Estimated by a model fitted to DFT

Compound & Symmetry & System & Theory & Binding energy for all-neutral constituents [eV] \\
\hline
θ-Al2O3 & C2/m & Te_O substitutional defect as a nearest neighbour of Y occupying one Al site & ML-predicted HSE06 & 0.29 \\